# Values estimated by a neural network

With ML-r2SCAN with HSE06 band edges, we obtain for the point defect Zn_i in MoTmO4F (C2/m) (in the growth regime where the defect forms most readily) (remark: further charges may be stable) a midgap formation energy of -0.10 eV. Calculations on S on F's site in FrCl4F (C2/m) (in the growth that favours it most) with ML-r2SCAN+rVV10 with HSE06 band edges (remark: further charges may be stable) yield a midgap formation energy of 2.01 eV. With ML-r2SCAN with HSE06 band edges, we obtain for interstitial H in Cu2ZnSnS4 (I-4) (in the growth that favours it most) (remark: further charges may be stable) a midgap formation energy of 1.53 eV. With ML-r2SCAN with HSE06 band edges, we obtain for Ga on Zn's site in Cu2ZnSiS4 (Pmn21) (in the growth that favours it most) (remark: further charges may be stable) a midgap formation energy of 0.83 eV.